# Surrogate-model predictions for materials that may not exist (not first-principles results)

We ran ML-r2SCAN on InBO2 (P41) and found that its splitting between the lowest and second-lowest conduction bands is 0.04 eV.
When C17H11YO11 (P-1, no. 2) is calculated with ML-r²SCAN+rVV10, the splitting between the lowest and second-lowest conduction bands is 0.07 eV.
We ran ML-r2SCAN on NaAsF4 (P2_1, no. 4) and found that its splitting between the lowest and second-lowest conduction bands is 0.04 eV.
We ran ML-r2SCAN on Ge2SiO6 (Ibam, no. 72) and found that its splitting between the lowest and second-lowest conduction bands is 1.45 eV.
We ran ML-r2SCAN on Hf3Ge2O10 (Imm2, no. 44) and found that its splitting between the lowest and second-lowest conduction bands is 0.69 eV.
When ULi3Na3Se6 (P2_1/m, no. 11) is calculated with ML-r2SCAN, the splitting between the lowest and second-lowest conduction bands is 0.04 eV.
When C25H20Cl4O8S4Si (I-4, no. 82) is calculated with ML-r²SCAN+rVV10, the splitting between the lowest and second-lowest conduction bands is 0.03 eV.
We ran ML-r2SCAN on NdSb3O4Cl4 (Amm2, no. 38) and found that its splitting between the lowest and second-lowest conduction bands is 0.83 eV.
When Hg2LiClBr4 (C2/m, no. 12) is calculated with ML-r²SCAN+rVV10, the splitting between the lowest and second-lowest conduction bands is 1.27 eV.
When BeNaKS2 (C2/c, no. 15) is calculated with ML-r²SCAN+rVV10, the splitting between the lowest and second-lowest conduction bands is 0.67 eV.
When Te4H5O2N3 (P2_1, no. 4) is calculated with ML-r²SCAN+rVV10, the splitting between the lowest and second-lowest conduction bands is 0.04 eV.
When MgAg2SiS4 (I-42m, no. 121) is calculated with ML-r²SCAN+rVV10, the splitting between the lowest and second-lowest conduction bands is 1.24 eV.